According to ML-r2SCAN with hybrid band edges, the 4H-SiC/Ti0.6In0.4O1.8 interface (remark: a learned potential made the glass; this method failed a lab check) has a conduction-band offset ΔE_c (barrier for electrons) of -0.53 eV. At the ML-r2SCAN with hybrid band edges level, the GaN/Ta0.8Mg0.2O2.2 interface (remark: a learned potential made the glass; this method failed a lab check) shows a conduction-band offset ΔE_c (barrier for electrons) of 1.45 eV.